Estimates for ideal, clean interfaces

I-42d CdSnP2(100)/R-3m CuAlO2(01-12) was studied in ML-predicted r2SCAN+rVV10, where its W_sep equals 0.57 J m-2.
P4/mbm RbAlF4(001)/I-42m Zr3GeO8(001) was studied in ML-predicted r2SCAN+rVV10, where its W_sep equals 0.25 J m-2.
Pm-3m MgAu(110)/Fm-3m HfC(100) was studied in ML-predicted r2SCAN+rVV10, where its W_sep equals 1.68 J m-2.
Within ML-predicted r2SCAN+rVV10, R-3m SrCN2(01-12)/Pnma SrTa2O6(100) is found to have a W_sep of 1.06 J m-2.